formula, space group, case, functional, remark, result
AlGaAs2 (001)/Rh interface, -, -, ML-r²SCAN, -, interfacial energy -0.2 J/m^2
Pnma YScO3(001) on C2/c LaNbO4(110), -, -, ML-r2SCAN+rVV10, this method failed a lab check, work of separation per unit area 1.3 J/m^2
Al (100) (Fm-3m) deposited on Mg2Si (110) (Fm-3m), -, -, ML-r2SCAN+rVV10, this method failed a lab check, work of separation per unit area 1.3 J/m^2
Nb4NiGa, P4/mcc, (211) surface, ML-RPBE, -, adsorption energy of atomic hydrogen at the GGA-RPBE level -0.9 eV